Output of a DFT surrogate for materials that may not exist (not simulated directly):

ML-DFT (r2SCAN) run on Sr2CeF8 (space group P-42_1c) finished: rigidity modulus = 30 GPa
ML-DFT (r2SCAN) run on Ni12Ge3Te2 (space group I4mm) finished: rigidity modulus = 60 GPa
ML-hybrid DFT (HSE06) run on GdIn3O6 (space group Ibca) finished: high-frequency dielectric constant ε∞ = 4.0
ML-HSE06 with spin–orbit coupling run on Ga0.75In0.25Sb/In0.8125Al0.1875As0.9375Sb0.0625 heterojunction on a (001) InAs substrate (remark: this method failed a lab check) finished: valence band offset ΔEv (positive if lower in the second layer) = 0.7 eV
ML-DFT (r2SCAN) run on GaH3 (space group Cmcm) finished: effective mass of electrons = 0.4 m0
ML-DFT (r2SCAN) run on La2Zn17 (space group P-6), (11-20) face finished: work function Φ = 3.9 eV
ML-hybrid DFT (HSE06) run on Ga2Ge2SeS (space group R3m), (10-11) face, from the bulk band edges finished: VBM depth below vacuum = 5.1 eV
ML-r²SCAN+rVV10 run on tetragonal AlInAs2(112) [zincblende (110)]/rhombohedral SnSb2Te4(0001) (remark: this method failed a lab check) finished: ideal work of separation (W_sep) = 0.3 J m⁻²
ML-DFT (r2SCAN) run on glassy Al9Co63Fe23Nb5 (remark: a learned potential made the glass) finished: density ρ = 8.0 g/cm³
ML-r²SCAN with HSE06's shift run on Al0.47Ta0.4Sr0.13O1.835 glass (remark: a learned potential made the glass; this method failed a lab check) finished: predicted Tauc band gap = 5.0 eV
ML-DFT (r2SCAN) run on C3H9Cl3GaOP (space group Cc), (010) surface, from the bulk band edges finished: VBM depth below vacuum = 7.4 eV
ML-DFT (r2SCAN) run on Pr3Zn11 (space group Immm) (remark: 4f levels left out) finished: predicted band gap = 0.0 eV
ML-r²SCAN+rVV10 with HSE06 band edges run on P63/mmc Re(10-10) on P-3m1 BaMg2As2(0001) (remark: this method failed a lab check) finished: Schottky barrier Φn = 0.3 eV
ML-r²SCAN with HSE06's shift run on Si0.63Al0.32B0.05O1.815 glass (remark: a learned potential made the glass; this method failed a lab check) finished: predicted Tauc band gap = 6.7 eV
ML-r²SCAN+rVV10 run on B3H15Ni26Ti56 glass (ρ = 1.943 g/cm³) (remark: a learned potential made the glass) finished: E = 107 GPa
ML-DFT (r2SCAN) run on K2AmF6 (space group Immm), (103) face finished: VBM depth below vacuum = 6.9 eV
ML-DFT (r2SCAN) run on EuSiH (space group R-3m) finished: rigidity modulus = 44 GPa
ML-DFT (r2SCAN) run on A-site-ordered perovskite YCu3Co4O12, V_O[0] defect, O-rich growth conditions finished: formation energy = 2.6 eV
ML-DFT (r2SCAN) run on Fe4NbGa2Rh3 (space group P4/mmm), V_Ga[0] defect, Ga-rich growth conditions finished: formation energy = 2.3 eV
ML-DFT (r2SCAN) run on YbBi2O4Cl (space group P4/mmm) finished: effective mass of electrons = 28 m0
ML-r²SCAN+rVV10 run on trigonal MgO2H2(0001)/orthorhombic ZrTe5(010) (remark: this method failed a lab check) finished: ideal work of separation (W_sep) = 0.2 J m⁻²
ML-DFT (r2SCAN) run on Y3Zr4Sc2C3N6 (space group Ima2) finished: resistivity ρ at 300 K = 25 μΩ·cm
ML-r²SCAN+rVV10 run on CaTiCrO6 (space group P312) finished: bulk modulus K = 119 GPa
ML-r²SCAN and r²SCAN+rVV10 run on HgZnAs4 (space group P1) finished: high-frequency dielectric constant ε∞ = 14
ML-r²SCAN+rVV10 run on ZrTe2/single-layer ZrS3 contact finished: unrelaxed W_sep = 0.3 J m⁻²
ML-r²SCAN+rVV10 run on Pb3SeI3Br (space group P2_1/m) finished: rigidity modulus = 9 GPa
ML-r²SCAN with HSE06 band edges run on Re/ZnO(0001) stack (remark: this method failed a lab check) finished: Schottky barrier Φn = -0.2 eV
ML-r²SCAN+rVV10 run on Cs2MgCd5GeTe9 (space group Pc) finished: formation energy from the elements = -0.7 eV per atom
ML-DFT (r2SCAN) run on KTmZrSe4 (space group P-1) finished: formation energy from the elements = -1.8 eV per atom
ML-r²SCAN with HSE06 band edges run on ZrAs/Ge(001) stack (remark: this method failed a lab check) finished: Schottky barrier Φn = 0.5 eV
ML-r²SCAN+rVV10 run on Ge18Sb22Se26Te34 glass (remark: a learned potential made the glass) finished: density ρ = 5.3 g/cm³
ML-r²SCAN+rVV10 run on Si3SnTe7Pd4Au5 (space group C2) finished: plasma frequency ωp = 2.3 eV